{"formula": "Ta(110)–O-ended PtCoO2(01−11) interface", "xc": "ML-r2SCAN+rVV10", "remark": "this method failed a lab check", "W_sep [J m⁻²]": 4.37}
{"formula": "Sb(0001)–Sr-ended SrHfO3(010) interface", "xc": "ML-r2SCAN+rVV10", "remark": "this method failed a lab check", "W_sep [J m⁻²]": 0.36}
{"formula": "Be(0001)–NaTaO3(010) interface", "xc": "ML-r2SCAN+rVV10", "remark": "this method failed a lab check", "W_sep [J m⁻²]": 0.59}
{"formula": "Rh(001)–SnO2(100) interface", "xc": "ML-r2SCAN+rVV10", "remark": "this method failed a lab check", "W_sep [J m⁻²]": 2.08}